Machine-learning estimates, not calculations

Task: estimate the surrogate HSE result for a Ga_Si-Hf_i pair in hafnon (hafnium(IV) silicate) (remark: shallow levels aren't counted).
Answer: (1−/2−) CTL above the VBM 6.69 eV

Task: estimate the ML-estimated HSE result for a Se_O-Li_i pair in monoclinic hafnium(IV) oxide (space group P21/c, #14) (remark: shallow levels aren't counted).
Answer: (1+/1−) CTL above the VBM 5.25 eV

Q: What does ML-predicted HSE give for a P_Si-Mn_i pair in diamond cubic elemental silicon (space group Fd-3m, #227) (remark: shallow levels aren't counted)?
A: The (2+/1+) CTL above the VBM is 0.54 eV.

Task: estimate the estimated HSE result for Ge on Si's site next to interstitial vanadium (V, which isn't a vacancy) in α-quartz SiO2 (space group P3221) (remark: shallow levels aren't counted).
Answer: (1+/0) CTL above the VBM 4.8 eV

Task: estimate the ML-HSE result for a Li_Mg-N_O pair in periclase (magnesium monoxide) (remark: shallow levels aren't counted).
Answer: (4+/3+) CTL above the VBM 0.1 eV

Task: estimate the ML-predicted HSE result for a Ca_Ga-V_Ga pair in monoclinic gallium sesquioxide (remark: shallow levels aren't counted).
Answer: (3−/4−) CTL above the VBM 2.6 eV

Task: estimate the ML-HSE result for a Ge_Al-Se_O pair in corundum (aluminum(III) oxide) (remark: shallow levels aren't counted).
Answer: (3+/2+) CTL above the VBM 0.81 eV

Task: estimate the estimated HSE result for a C_Ga-W_Ga pair in zinc-blende gallium monophosphide (remark: shallow levels aren't counted).
Answer: (3+/2+) CTL above the VBM 0.25 eV

Q: What does ML-predicted HSE give for Ti on Zr's site next to interstitial vanadium (V, which isn't a vacancy) in monoclinic ZrO2 (space group P21/c) (remark: shallow levels aren't counted)?
A: The (3+/2+) CTL above the VBM is 2.37 eV.

Task: estimate the ML-estimated HSE result for O on P's site next to Sc on In's site in zinc-blende InP (space group F-43m) (remark: shallow levels aren't counted).
Answer: (1+/0) CTL above the VBM 1.15 eV

Task: estimate the ML-estimated HSE result for Ca on Ge's site next to interstitial Cl in alpha-quartz GeO2 (space group P3121) (remark: shallow levels aren't counted).
Answer: (1+/0) CTL above the VBM 1.68 eV

Q: What does ML-predicted HSE give for an As_N-As_N pair in wurtzite aluminium nitride (space group P63mc, #186) (remark: shallow levels aren't counted)?
A: The (3+/2+) CTL above the VBM is 0.29 eV.